Machine-learning estimates for materials that may not exist (not calculations).

With ML-r2SCAN meta-GGA, we obtain for NH4BaPO4 (Pna21) a high-frequency dielectric constant of 2.69. Calculations on the yttrium aluminum gallium telluride Y₄AlGa₃Te₁₂ (#2) with ML-r2SCAN meta-GGA yield an ε∞ (r2SCAN) of 8.3.